Estimates from a network trained on simulations for possibly hypothetical materials (not first-principles results)

ML-r²SCAN+rVV10 run on Bi₈BSb₇Te₂₁S₃ [#1] finished: estimated hydrostatic deformation potential of the lowest direct gap (dE/d ln V) = 2.66 eV